Neural-network predictions for known or invented materials (not calculations).

Formula; Symmetry; Functional; Result
Ag3Bi2AsCl12; C2/c; ML-DFT-r2SCAN; electronic permittivity by r2SCAN 4.40
MgHg3Ge2Te3Se3; R3m; ML-DFT-r2SCAN; electronic permittivity by r2SCAN 14.6
Sn4Te5W4Se7; R3m; ML-r2SCAN and r2SCAN+rVV10; electronic permittivity 14.6
RbAc(CO3)2; C2/c; ML-DFT-r2SCAN; electronic permittivity by r2SCAN 2.67
Nd3Ga5GeO14; P3; ML-DFT-r2SCAN; electronic permittivity 3.80
Nb4Cd4Se7S7; P-1; ML-DFT-HSE06; electronic permittivity 7.08
beryllium strontium sulfide BeSr4S5; I4/mmm; ML-DFT-HSE06; electronic permittivity 4.32
RbSmGa3OF9; F-43m; ML-DFT-r2SCAN; electronic permittivity by r2SCAN 2.72
Mg4Be15Cd6Se20S5; P4212; ML-DFT-r2SCAN; electronic permittivity by r2SCAN 5.45
sodium lithium bromide Na3LiBr4; F222; ML-DFT-r2SCAN; electronic permittivity 2.72
Cs4K2Hf3Sn3P10; Amm2; ML-DFT-r2SCAN; electronic permittivity by r2SCAN 7.14
magnesium zinc selenide MgZn2Se3; Cc; ML-DFT-r2SCAN; electronic permittivity by r2SCAN 5.54